At the ML-r²SCAN+U level, GeV2O5 (space group C2/m) shows a bulk modulus of 162 GPa. At the ML-r²SCANh level, La2ZnZrO6 (space group No. 148) shows a predicted band gap of 5.32 eV. At the ML-r²SCAN level, crystalline TiWN2 on amorphous HfO2 with 4.5 O/nm² between them (remark: a learned potential made the glass; this method failed a lab check) shows an effective work function of 4.89 eV. At the ML-HSE06 + spin-orbit coupling level, the junction between MgSe and In0.875Al0.0625Ga0.0625P, strained to AlAs (110) (remark: this method failed a lab check) shows a hole barrier from the first layer into the second of -1.42 eV. At the ML-r²SCAN level, K6N3ClO10 (space group No. 4) shows a static dielectric constant of 5.82. At the ML-r²SCAN with HSE06 band edges level, a nickel dopant on a cobalt site in CoHfS3 (space group No. 62) (growth conditions giving the lowest defect formation energy) (remark: further charges may be stable) shows a formation energy with Fermi level in mid gap of 0.29 eV. At the ML-r²SCAN level, a-Sb5Se50S45 (at.%) (remark: a learned potential made the glass) shows a static dielectric constant of 7.26. According to ML-r²SCAN+rVV10, C6H4CdF6O8Pb2 (space group C2/c) has a hole mass of 5.1 m_e. According to ML-r²SCAN, the InP(001)–Ir2Si interface has an interface energy of 0.77 J/m². According to ML-r²SCAN+rVV10, a neutral lithium vacancy in Li2SnSe2S (space group No. 36) (at the Li-rich extreme) has a formation energy of 3.53 eV. According to ML-r²SCAN, RbScSnSe4 (space group P63/m) has a predicted band gap of 1.67 eV. According to ML-HSE06 on a learned potential's paths, Bi migration by the interstitial mechanism in Bi2SeO2 (space group Immm) (charge: 3, path: the easiest) has a migration barrier of 0.57 eV. At the ML-r²SCAN level, a-La0.63Si0.37O1.562N0.082 (remark: a learned potential made the glass) shows a formation energy of -3.36 eV/atom. At the ML-r²SCAN with hybrid band edges level, the a-Sc2Y2O5/In2AsP interface (remark: a learned potential made the glass; this method failed a lab check) shows an electron barrier of 2.81 eV. According to ML-r²SCAN+rVV10 with HSE06 band edges, a CuAu(101) coating on MgF2(110) has an electron barrier of 3.19 eV. According to ML-r²SCAN, Li2RhAl (space group No. 216) has a formation energy of -0.50 eV/atom.